Learned estimates of DFT results for real and hypothetical materials.

ML-r²SCAN gives Lu(OH)₂Br [Pnma, no. 62] a refractive index n of 1.9.
ML-r²SCAN predicts that Ho₆Si₂Ag₂Se₇S₇ [P6₃, no. 173] has a refractive index n of 2.7.
ML-PBEsol+U gives the zinc platinum fluoride ZnPtF₆ [R3̄, no. 148] a refractive index n of 1.8.
ML-r²SCAN predicts that Ta4Rh5Sb5 [I-4] has a refractive index n of 4.0.
ML-HSE06 gives BaPdSeO₆ [P312, no. 149] a refractive index n of 2.1.
ML-HSE06 predicts that K2CuGaS3 [C2/m] has a refractive index n of 2.0.
ML-r²SCAN gives Sr₃As₃N₇ [P4₁2₁2, no. 92] a refractive index n of 2.2.
ML-HSE06 gives Na3AgSeS [I-4m2] a refractive index n of 2.0.
ML-HSE06 predicts that Sr₂AlSbS₅ [Cmc2₁, no. 36] has a refractive index n of 2.5.
ML-HSE06 gives YAgGeTe₃ [R3m, no. 160] a refractive index n of 3.7.
ML-r2SCAN+U+rVV10 and PBEsol+U gives Mo6PCl17 [C2] a refractive index n of 2.1.
ML-HSE06 predicts that calcium titanate (CaTiO₃) [Pnma, no. 62] has a refractive index n of 2.3.
ML-r²SCAN gives InSnSiN3 [Cc] a refractive index n of 2.7.
ML-r2SCAN and r2SCAN+rVV10 predicts that C₇H₁₆N₂O [P2₁2₁2, no. 18] has a refractive index n of 1.55.
ML-r2SCAN and r2SCAN+rVV10 gives the strontium magnesium bismuth phosphide SrMg₂BiP [I4̄2m, no. 121] a refractive index n of 3.0.
ML-HSE06 gives the lanthanum iron selenide LaFeSe₃ [R3̄c, no. 167] a refractive index n of 3.7.
ML-HSE06 gives MgTiSiO₅ [C2/c, no. 15] a refractive index n of 2.0.
ML-HSE06 predicts that MgBeSiO₄ [R32, no. 155] has a refractive index n of 1.60.
ML-r2SCAN0, of the electrons alone, at long wavelengths gives Sr₂Hg(BO₃)₂ [Pnnm, no. 58] a refractive index n of 1.7.
ML-HSE06 predicts that the hafnium tin oxide Hf₃SnO₇ [P2₁/m, no. 11] has a refractive index n of 2.2.
ML-HSE06 gives the calcium strontium telluride CaSrTe₂ [P2/m, no. 10] a refractive index n of 2.4.
ML-r2SCAN+U and HSE06 gives the potassium iron fluoride K₃FeF₆ [P2₁/c, no. 14] a refractive index n of 1.42.
ML-r2SCAN and r2SCAN+rVV10 predicts that the potassium oxide K₄O₃ [P2₁/m, no. 11] has a refractive index n of 1.65.
ML-r²SCAN predicts that the sodium tin selenide Na₂SnSe₃ [Cmc2₁, no. 36] has a refractive index n of 2.1.
ML-HSE06 predicts that Tl3PdGa5O14 [P321] has a refractive index n of 2.2.
ML-r2SCAN and r2SCAN+rVV10 gives Rb₃Tm₃Se₄S₂ [R3̄m, no. 166] a refractive index n of 2.2.
ML-HSE06 predicts that the strontium yttrium telluride SrY₂Te₄ [Pnma, no. 62] has a refractive index n of 2.7.
ML-HSE06 gives Ca4BiNO [Cmcm] a refractive index n of 2.6.
ML-r²SCAN predicts that SrN₂O₆ [Pnma, no. 62] has a refractive index n of 1.58.
ML-HSE06 predicts that LaGdMoSO₇ [Pca2₁, no. 29] has a refractive index n of 2.0.
ML-HSE06 gives RbK₃Li₁₂Si₄O₁₆ [I4/m, no. 87] a refractive index n of 1.60.
ML-HSE06 predicts that Ba2YAlSe5 [Cmc21] has a refractive index n of 2.3.